Estimated by a model fitted to DFT

ordered Hf0.5Zr0.5O2 in Pc, Al_Hf-Na_Zr complex, long-range-ordered alloy by surrogate HSE06 → E_bind (positive means attraction) for (Al_Hf–Na_Zr)^4- formed from Al_Hf^1- + Na_Zr^3- -0.1 eV